Estimated by a model fitted to DFT

Formula & Method & Remark & Ideal work of separation [J/m^2] \\
\hline
Pnma Ru4Si3(001) on P63/mmc Pt2B(0001) & ML-estimated r2SCAN+rVV10 & - & 3.73 \\
TiAl(101) coating on AlN(10−10) & ML-estimated r2SCAN+rVV10 & this method failed its lab check & 2.96 \\
hexagonal ScB$_{2}$(11-20) on a cubic LuRh$_{2}$(110) substrate & ML-estimated r2SCAN+rVV10 & - & 4.46 \\
P21/c Co2Al9(001) on P4/mmm BaNb4O6(001) & ML-estimated r2SCAN+rVV10 & - & 2.39 \\